Machine-learning estimates for real and hypothetical materials (not simulated directly):

Calculations on C6H12BNO6 (P1) with ML-r²SCAN yield an electron effective mass of 6.4 m_0.
Calculations on F-43m ScPdSb(110) on I4/mmm Na2HgO2(001) with ML-r2SCAN+rVV10 with HSE06 band edges yield a valence-band offset (film minus the substrate) of 2.15 eV.
With ML-HSE06+SOC, we obtain for AlP1−xSbx (x = 0.125)/GaP (substrate: GaAs(001)) (remark: this method failed a lab check) a valence-band offset (first layer minus the second layer) of -0.25 eV.
With ML-r2SCAN with HSE06 band edges, we obtain for YSe on Si(111) (remark: this method failed a lab check) an n-SBH of 0.51 eV.
Calculations on a Cu(111) coating on ZnWO4(010) (wolframite structure) with ML-r2SCAN+rVV10 (remark: this method failed a lab check) yield a work of separation W_sep of 0.84 J/m².
With ML-r²SCAN, we obtain for Mg3Al2Ge3 (Pnma) an E_f of -0.14 eV/atom.
With ML-r²SCAN, we obtain for SmIn2Al3 (20-21) (P6/mmm) a vacuum work function of 3.96 eV.
With ML-r2SCAN with HSE06 band edges, we obtain for the YIr/6H-SiC(000-1) interface (remark: this method failed a lab check) an n-SBH of 1.57 eV.
With ML-r²SCAN, we obtain for Y35ScMo6O72 (P1) an electron effective mass of 19.1 m_0.
With ML-r²SCAN, we obtain for Lu5Si3 on InGaP2(001) an energy per unit interface area of -0.83 J/m².
Calculations on bilayer NbReTe4 with ML-r2SCAN+rVV10 (remark: this method failed a lab check) yield an ideal work of separation of 0.347 J/m².
With an ML model of a dielectric-dependent hybrid+SOC, we obtain for SrxCa1−xTiO3 (x = 0.5)/KxAg1−xNbO3 (x = 0.5) (substrate: NdGaO3(001)) (remark: this method failed a lab check) a conduction-band offset (second layer minus the first layer) of -0.74 eV.
With ML-r2SCAN+rVV10 with HSE06 band edges, we obtain for a Br_Te center in ZrGeTe4 (Cmc2_1) (remark: further charges may be stable) a (+1/0) donor level above the valence band of 0.72 eV.
With ML-DD-RSH-CAM, we obtain for a N_S center in La2Cu2O2TeS (P4mm) (remark: further charges may be stable) a (0/-1) acceptor level above the valence band of 0.73 eV.
Calculations on Ru2B3 on InP(001) with ML-r²SCAN yield an energy per unit interface area of 1.13 J/m².
With ML-r²SCAN, we obtain for Zr3Al3V4Si3B3 (Pmc2_1) a bare plasma frequency ωpl of 2.02 eV.
Calculations on amorphous Nb0.7Sr0.3O2.05 on monolayer WS2 with ML-r2SCAN with hybrid band edges (remark: a learned potential made the glass; this method failed a lab check) yield a conduction band offset (barrier for electrons) of 1.05 eV.
With ML-GGA-PBEsol, we obtain for Hf8ScMn3Ga9Ge3 (R3m) a predicted band gap of 0.00 eV.
Calculations on Ba2Zn2In (C2/m) with ML-r²SCAN yield a bare plasma frequency ωpl of 2.31 eV.
Calculations on the (01-15) surface of AcBiCr2O6 (R3) with ML-r²SCAN yield an ionization energy of 4.55 eV.
Calculations on a Ta_Hf center in Hf2ON2 (I4/mmm) with ML-r2SCAN with HSE06 band edges (remark: further charges may be stable) yield a (0/-1) acceptor level above the valence band of 3.19 eV.
With ML-HSE06, we obtain for a Mg_Cu center in CuZn2AlSe4 (I-42m) (remark: further charges may be stable) a (+1/0) donor level above the valence band of 2.25 eV.
Calculations on NaMgBO3 (21-30) (P6_3/mmc) with an ML model of the study of adsorption in HSE06+D4 (starting from r2SCAN's structures) yield a H2O adsorption energy (HSE06+D4) of -1.17 eV.
With ML-r2SCAN+rVV10, we obtain for glassy Si0.74Y0.14Ca0.12Ox (remark: a learned potential made the glass) a Young's modulus of 71 GPa.